ML-r²SCAN with HSE06 band edges gives the Si(111)/TiRh3 interface, with interfacial Li (remark: this method failed a lab check) an electron barrier of 0.61 eV. ML-r²SCAN with HSE06 band edges gives the diamond(110)/V3Pt interface (remark: this method failed a lab check) an electron barrier of 4.19 eV. ML-r²SCAN with HSE06 band edges gives the N-terminated diamond(001)/Pt5Ga3 interface (remark: this method failed a lab check) an electron barrier of 3.29 eV. ML-r²SCAN with HSE06 band edges gives La2Ni3 on Cd2SeTe(110) (remark: this method failed a lab check) an electron barrier of -0.36 eV. ML-r²SCAN with HSE06 band edges gives the InAs(001)/CaGe2 interface (remark: this method failed a lab check) an electron barrier of -0.72 eV. ML-r²SCAN with HSE06 band edges predicts that the ZnO(000-1)/Pt interface (remark: this method failed a lab check) has an electron barrier of 0.45 eV. ML-r²SCAN with HSE06 band edges predicts that the c-BN(001)/IrGa interface (remark: this method failed a lab check) has an electron barrier of 3.35 eV. ML-r²SCAN with HSE06 band edges predicts that the Si(111)/MgEr interface, with interfacial Ge (remark: this method failed a lab check; 4f levels left out) has an electron barrier of 0.29 eV.